Surrogate-model predictions

estimated r²SCAN+rVV10 predicts that a Mo(100) [Im-3m]/Cu$_2$HgSiTe$_4$(001) [I-42m] junction (remark: this method failed a lab check: work of separation) has a separation work of 3 J m⁻².

estimated r²SCAN+rVV10 predicts that F-43m AlAs(110) on Cmm2 V2MoO8(010) has a separation work of 1.4 J m⁻².

estimated r²SCAN+rVV10 gives a Ti$_2$AlC(0001) [P6$_3$/mmc]/Ba$_2$ZnAs$_2$(110) [Ibam] junction (remark: this method failed a lab check: work of separation) a separation work of 1.5 J m⁻².

estimated r²SCAN+rVV10 gives a PrMg(110) [Pm-3m]/La$_2$TiO$_5$(001) [Pnma] junction (remark: this method failed a lab check: work of separation) a separation work of 1.9 J m⁻².

estimated r²SCAN+rVV10 predicts that a GeSe(100) [Pnma]/Nd$_2$O$_3$(0001) [P-3m1] junction has a separation work of 0.4 J m⁻².

estimated r²SCAN+rVV10 predicts that a Zr$_2$InN(0001) [P6$_3$/mmc]/PtAl(111) [P2$_1$3] junction has a separation work of 5 J m⁻².

estimated r²SCAN+rVV10 predicts that Sr(111) bonded to Ga$_2$O$_3$(010) (β-gallia type) (remark: this method failed a lab check: a work of adhesion's change between two substrates) has an ideal work of separation (W$_{sep}$) of 3 J m⁻².

estimated r²SCAN+rVV10 gives a ScB$_{12}$(110) [Fm-3m]/Ca$_2$Ta$_2$O$_7$(110) [Fd-3m] junction (remark: this method failed a lab check: work of separation) a separation work of 1.7 J m⁻².

estimated r²SCAN+rVV10 predicts that a Mo$_3$Si(110) [Pm-3n]/Ag(110) [Fm-3m] junction has a separation work of 3.3 J m⁻².

estimated r²SCAN+rVV10 gives a V(110) [Im-3m]/LaCuOSe(102) [P4/nmm] junction (remark: this method failed a lab check: work of separation) a separation work of 2.3 J m⁻².

estimated r²SCAN+rVV10 gives a SrUO$_4$(01-12) [R-3m]/ZrMo$_2$O$_8$(20-1) [C2/c] junction a separation work of 1.2 J m⁻².

estimated r²SCAN+rVV10 gives a CrO$_2$(100) [P4$_2$/mnm]/RuO$_2$(110) [P4$_2$/mnm] junction a separation work of 1.8 J m⁻².

estimated r²SCAN+rVV10 predicts that a LaYO$_3$(100) [Pnma]/Pr$_2$O$_2$S(0001) [P-3m1] junction has a separation work of 1.4 J m⁻².

estimated r²SCAN+rVV10 gives a TbAs(100) [Fm-3m]/HfTe$_2$(0001) [P-3m1] junction a separation work of 0.4 J m⁻².

estimated r²SCAN+rVV10 predicts that a TiSb$_2$(101) [I4/mcm]/Ni(100) [Fm-3m] junction has a separation work of 3.2 J m⁻².

estimated r²SCAN+rVV10 predicts that a Nb$_2$GaC(0001) [P6$_3$/mmc]/Y$_5$Si$_3$(0001) [P6$_3$/mcm] junction has a separation work of 3.4 J m⁻².

estimated r²SCAN+rVV10 predicts that a VB(010) [Cmcm]/NiO(100) [Fm-3m] junction (remark: this method failed a lab check: work of separation) has a separation work of 3.6 J m⁻².

estimated r²SCAN+rVV10 gives a W$_5$Si$_3$(101) [I4/mcm]/Ta$_5$Si$_3$(101) [I4/mcm] junction a separation work of 5.4 J m⁻².

estimated r²SCAN+rVV10 predicts that a Ga(001) [Cmce]/CuGaS$_2$(110) [I-42d] junction (remark: this method failed a lab check: work of separation) has a separation work of 0.6 J m⁻².

estimated r²SCAN+rVV10 predicts that a BN(0001) [P6$_3$/mmc]/Cu$_2$GeSe$_3$(010) [Cc] junction has a separation work of 0.3 J m⁻².

estimated r²SCAN+rVV10 predicts that a Ru(10-11) [P6$_3$/mmc]/BaAg$_5$(11-21) [P6/mmm] junction has a separation work of 2.7 J m⁻².

estimated r²SCAN+rVV10 predicts that a CuS$_2$(100) [Pa-3]/PtP$_2$(100) [Pa-3] junction (remark: this method failed a lab check: work of separation) has a separation work of 1.3 J m⁻².

estimated r²SCAN+rVV10 gives Fm-3m Rh(110) on I41/amd HfSiO4(101) (remark: this method failed a lab check: work of separation) a separation work of 1.7 J m⁻².

estimated r²SCAN+rVV10 gives Pt(111) on ZnWO4(010) (wolframite structure) (remark: this method failed a lab check: a work of adhesion's change between two substrates) an ideal work of separation (W$_{sep}$) of 0.8 J m⁻².

estimated r²SCAN+rVV10 predicts that an Y$_3$Ge$_4$(001) [Cmcm]/BiFeO$_3$(11-20) [R3c] junction (remark: this method failed a lab check: work of separation) has a separation work of 2.5 J m⁻².

estimated r²SCAN+rVV10 gives a Ni(111) [Fm-3m]/LaCuOSe(100) [P4/nmm] junction (remark: this method failed a lab check: work of separation) a separation work of 1.5 J m⁻².

estimated r²SCAN+rVV10 gives an AlP(100) [F-43m]/BP(110) [F-43m] junction a separation work of 2 J m⁻².

estimated r²SCAN+rVV10 predicts that a CuAl$_2$(110) [I4/mcm]/ZrO$_2$(111) [Fm-3m] junction (remark: this method failed a lab check: work of separation) has a separation work of 1 J m⁻².

estimated r²SCAN+rVV10 predicts that a ZrN(100) [Fm-3m]/ZrRh$_3$(110) [Pm-3m] junction has a separation work of 3.3 J m⁻².

estimated r²SCAN+rVV10 gives a Co$_2$MnGa(110) [Fm-3m]/NbFeSb(110) [F-43m] junction (remark: this method failed a lab check: work of separation) a separation work of 4.2 J m⁻².

estimated r²SCAN+rVV10 gives an AlGaN$_2$(010) [Pmc2$_1$] [wurtzite (10-10)]/K$_3$AuO(110) [Pm-3m] junction a separation work of 0.6 J m⁻².

estimated r²SCAN+rVV10 predicts that a Na(100) [Im-3m]/TiB(001) [Pnma] junction has a separation work of 1.4 J m⁻².